Compound, Symmetry, Theory, Real part of the refractive index
Ba4V2O9, P63/m, ML-DFT-r2SCAN, 1.9
Ca2MnCrOsO12, P-31c, ML-DFT-HSE06, 2.2